Estimated by a model fitted to DFT

Q: What does ML-HSE06 give for F on O's site next to interstitial C in alpha-quartz SiO2 in P3221?
A: The binding energy (positive if they attract) (between neutral defects) is 3.51 eV.

Task: estimate the ML-HSE06 result for vanadium (V, which isn't a vacancy) on Si's site next to interstitial O in zinc-blende SiGe in F-43m (an ordered alloy).
Answer: binding energy (positive if they attract) (vanadium_Si(-1) + O_i(0) → vanadium_Si–O_i(-1)) 0.46 eV